# ML estimates for real and hypothetical materials (not first-principles results)

Crystal, Symmetry, Case, Theory, Work function Φ [eV]
cubic Eu3ZrN, Pm-3m, (110) facet, ML-DFT (r2SCAN), 2.51